Estimated by a model fitted to DFT

Pmmn RuB2(110) on Pm-3m TmMg(100); ML-predicted r2SCAN+rVV10; work of separation: 3.64 J/m²
P-3m1 AgScSe2(10-10) on P-3m1 Nd2O2Se(0001); ML-predicted r2SCAN+rVV10; work of separation: 1.25 J/m²
Ni2In3(0001) grown on SnSb2Te4(0001); ML-predicted r2SCAN+rVV10 (remark: this method failed a lab check: work of separation); work of separation: 0.83 J/m²
Pt3Ge2(100) grown on SrCN2(11-20); ML-predicted r2SCAN+rVV10 (remark: this method failed a lab check: work of separation); work of separation: 1.08 J/m²
hexagonal YSi2(11-20) grown on MnPt(110); ML-predicted r2SCAN+rVV10; work of separation: 3.19 J/m²
TaGe2(0001) grown on Ti(0001); ML-predicted r2SCAN+rVV10; work of separation: 4.82 J/m²
Ta2C(01-11) grown on Ag2BaSnSe4(010); ML-predicted r2SCAN+rVV10 (remark: this method failed a lab check: work of separation); work of separation: 2.07 J/m²
Ta2C(0001) grown on CaAg(001); ML-predicted r2SCAN+rVV10; work of separation: 2.37 J/m²
Ca4Sb2O(001) grown on Sr4P2O(001); ML-predicted r2SCAN+rVV10; work of separation: 1.17 J/m²
Fe(110) on GaN(11−20) (wurtzite structure); ML-predicted r2SCAN+rVV10 (remark: this method failed its lab check); work of separation: 2.65 J/m²
V2GaC(10-10) grown on Mo(110); ML-predicted r2SCAN+rVV10; work of separation: 2.89 J/m²
CoSi(100) grown on RuAl(110); ML-predicted r2SCAN+rVV10; work of separation: 4.15 J/m²
Pm-3n V3Si(110) on P21/c Ca3WO6(10-1); ML-predicted r2SCAN+rVV10 (remark: this method failed a lab check: work of separation); work of separation: 2.56 J/m²
TaAs(103) grown on orthorhombic CsPbBr3(010); ML-predicted r2SCAN+rVV10 (remark: this method failed a lab check: work of separation); work of separation: 0.56 J/m²
P63/mmc MoTe2(0001) on F-43m TiPtGe(100); ML-predicted r2SCAN+rVV10; work of separation: 0.82 J/m²
NiGe(001) grown on Pt2Ge3(001); ML-predicted r2SCAN+rVV10; work of separation: 3.11 J/m²